Estimated by a model fitted to DFT

Crystal, Functional, Remark, Result
β-Lu₂Si₂O₇(110) on a cubic BaTe(100) substrate, ML-r²SCAN+rVV10, -, work of interfacial separation 0.49 J m-2
orthorhombic MgSiN₂(010) on an orthorhombic InS(010) substrate, ML-r²SCAN+rVV10, -, work of interfacial separation 1.11 J m-2
hexagonal YB₂(10-10) on a rhombohedral InF₃(10-14) substrate, ML-r²SCAN+rVV10, this method failed a lab check: work of separation, work of interfacial separation 3.87 J m-2
cubic Pd₃Sn(100) on a tetragonal RbN₃(001) substrate, ML-r²SCAN+rVV10, this method failed a lab check: work of separation, work of interfacial separation 0.78 J m-2
hexagonal Sc₅Ge₃(0001) on a tetragonal La₂O₂Te(101) substrate, ML-r²SCAN+rVV10, this method failed a lab check: work of separation, work of interfacial separation 1.53 J m-2
orthorhombic FeAl₆(001) on a fcc Ag(111) substrate, ML-r²SCAN+rVV10, -, work of interfacial separation 2.17 J m-2
I4/mcm TiSb2(101) on R-3m CdCl2(0001), ML-r²SCAN+rVV10, this method failed a lab check: work of separation, work of interfacial separation 0.27 J m-2
cubic Ir(100) on a tetragonal AgAuF₄(100) substrate, ML-r²SCAN+rVV10, this method failed a lab check: work of separation, work of interfacial separation 2.31 J m-2
tetragonal NbP(001) on a tetragonal AlInP₂(100) [zincblende (110)] substrate, ML-r²SCAN+rVV10, this method failed a lab check: work of separation, work of interfacial separation 2.77 J m-2
rock-salt LaBi(100) on a PbFCl-type LaSF(001) substrate, ML-r²SCAN+rVV10, this method failed a lab check: work of separation, work of interfacial separation 0.55 J m-2
hexagonal BaAgSb(10-10) on a trigonal PtS₂(0001) substrate, ML-r²SCAN+rVV10, -, work of interfacial separation 0.78 J m-2
hexagonal Nb₂GaC(0001) on a tetragonal SnO₂(101) substrate, ML-r²SCAN+rVV10, this method failed a lab check: work of separation, work of interfacial separation 4.47 J m-2
orthorhombic YCuS₂(100) on a cubic CaSe(100) substrate, ML-r²SCAN+rVV10, -, work of interfacial separation 0.34 J m-2
body-centered tetragonal In(001) on a cubic CoSi(100) substrate, ML-r²SCAN+rVV10, -, work of interfacial separation 1.89 J m-2
tetragonal Mn₂Au(110) on a cubic MgAg(111) substrate, ML-r²SCAN+rVV10, -, work of interfacial separation 2.08 J m-2
orthorhombic IrGe(001) on a cubic AlP(100) substrate, ML-r²SCAN+rVV10, this method failed a lab check: work of separation, work of interfacial separation 2.35 J m-2
monoclinic Hf₂Te(100) on a tetragonal AgAlSe₂(101) substrate, ML-r²SCAN+rVV10, this method failed a lab check: work of separation, work of interfacial separation 1.22 J m-2
rock salt-structured TaN(001) covered by AgMg(110), ML-r²SCAN+rVV10, "this method has passed no lab check, and failed one on pairs that react", work of separation (WoS) 1.56 J m-2
β-Ta₂N(11-2-1) on a hexagonal MoC(10-10) substrate, ML-r²SCAN+rVV10, -, work of interfacial separation 5.52 J m-2
antiperovskite K₃OI(100) on a pyrochlore Gd₂Ti₂O₇(100) substrate, ML-r²SCAN+rVV10, -, work of interfacial separation 1.47 J m-2
wolframite InNbO₄(010) on a hexagonal LiO(0001) substrate, ML-r²SCAN+rVV10, -, work of interfacial separation 1.08 J m-2
fcc Cu(111) on an orthorhombic Ta₃S₂(010) substrate, ML-r²SCAN+rVV10, -, work of interfacial separation 1.05 J m-2
I41/amd ThCl4(100) on I4/mmm Th2N2Te(102), ML-r²SCAN+rVV10, -, work of interfacial separation 0.3 J m-2
tetragonal Mo₃B₂(110) on a cubic TmAu(110) substrate, ML-r²SCAN+rVV10, -, work of interfacial separation 3.58 J m-2